Estimates, from a fitted model

For each compound: ML-estimated thermal conductivity λ [W/(m K)]; ML-estimated formation enthalpy [eV/atom]; ML-estimated Debye θ [K]; ML-estimated bulk modulus [GPa]
Li2YbLuF8 = 2.86 -3.96 370 80
PrAs5 = 1.82 -0.58 250 53
ZrBi4O8 = 1.03 -1.78 270 73
Al2Ir = 51 -0.83 410 178
HgBiBrO2 = 0.81 -0.96 160 49.3
LiEr0.01Y0.99F4 = 5.6 -4.06 430 81
Ca3HfCd3Ge4 = 1.26 -0.52 280 66
LiBiSeO = 1.07 -1.19 230 61
Rb2CsVS4 = 0.81 -1.31 160 17.7
Nd3Ge2Se6 (space group P-31c) = 0.85 -1.48 230 57
H0.3Na1.7C2O4 (space group P2_1/c) = 2.00 -1.64 380 33.2
GdScNb2Sb2O11 = 1.44 -2.78 410 118
Na2PdF6 = 2.05 -2.23 300 32.6
SrGaTbO4 = 2.76 -3.17 450 134
Ba3Ru2O7 = 2.32 -2.26 350 130
Rb2Co3S4 = 1.94 -0.86 230 30.7